compound	space group	case	method	result
Al$_3$BBiPSb$_2$	P-1, no. 2	-	ML-r²SCAN+rVV10, quasi-harmonic to first order	r²SCAN orientation-averaged coefficient of linear thermal expansion at 300 K 5.1 ppm/°C
vanadium in rhodium at 400 K	-	-	ML-r²SCAN	GB segregation free energy -0.14 eV
AmO$_8$Rb$_3$V$_2$	P-3m1, no. 164	calculated at 300 K	ML-r²SCAN	isotopically pure lattice thermal conductivity 1.03 W/m·K
Fe$_7$Nb$_6$	R-3m, no. 166	Nb_Fe–Fe_Nb double antisite, charge: 0	ML-r²SCAN	site-exchange energy for two neighboring atoms 0.55 eV